These calculated values have been blurred a little, so none is exact.

Turning to YSe on GaN(000-1) (remark: this method failed its lab check), the approximate r²SCAN with HSE06 band edges ΦBn amounts to about -0.03 eV.
[approximate DFT (r2SCAN)] The E(0/2-) - E_VBM for a vacancy–Ge defect pair (V_Zr–Ge_Zr) in monoclinic ZrO2 (P2_1/c) (remark: the host may rearrange around Ge_Zr–v_Zr(0); the host may rearrange around Ge_Zr–v_Zr(-2)) is 1.39 eV.
For Bi_P at the In0.5Al0.5P/In0.5Ga0.5P(001) interface (1.55×10¹⁴ atoms/cm²), the change in the band offsets of In0.5Al0.5P relative to In0.5Ga0.5P expected from approximate DFT (r2SCAN) is about 0.00 eV.
We report the approximate DFT (r2SCAN) activation energy of the diffusion coefficient for the Cr–vacancy pair moving on the Ag sublattice in fcc Ag as 1.19 eV.
